A fitted model's guesses for real and hypothetical materials (not simulated directly):

formula	space group	system	method	result
Cu<sub>4</sub>PdW<sub>2</sub>S<sub>7</sub>	P1	at 300 K	ML-r²SCAN	κ<sub>L</sub> (isotopically pure) 4.0 W/m·K
Ra<sub>2</sub>Ge	Fm-3m	temperature: 300	ML-r²SCAN	directionally averaged lattice thermal conductivity κ<sub>l</sub> at 300 K for a monoisotopic composition (Peierls–Boltzmann equation, r2SCAN) 1.89 W/m·K
Ca<sub>3</sub>SeTe<sub>2</sub>	P-3m1	at 300 K	ML-r²SCAN	κ<sub>L</sub> (isotopically pure) 7.2 W/m·K
LiScGe<sub>2</sub>O<sub>6</sub>	P2<sub>1</sub>/c	temperature: 300	ML-r²SCAN	directionally averaged lattice thermal conductivity κ<sub>l</sub> at 300 K for a monoisotopic composition (Peierls–Boltzmann equation, r2SCAN) 2.79 W/m·K
Ca<sub>4</sub>TcN<sub>5</sub>	I4	at 300 K	ML-r²SCAN	κ<sub>L</sub> (isotopically pure) 6.3 W/m·K
Sr<sub>2</sub>Y<sub>2</sub>Se<sub>5</sub>	P-1	temperature: 300	ML-r²SCAN	directionally averaged lattice thermal conductivity κ<sub>l</sub> at 300 K for a monoisotopic composition (Peierls–Boltzmann equation, r2SCAN) 2.85 W/m·K
Ca<sub>2</sub>SnON<sub>2</sub>	P-3m1	at 300 K	ML-r2SCAN+rVV10	κ<sub>L</sub> (isotopically pure) 12.8 W/m·K
BeInPSe	R3m	-	ML-r2SCAN+rVV10	directionally averaged lattice thermal conductivity κ<sub>l</sub> at 300 K for a monoisotopic composition (Peierls–Boltzmann equation, r2SCAN) 22.1 W/m·K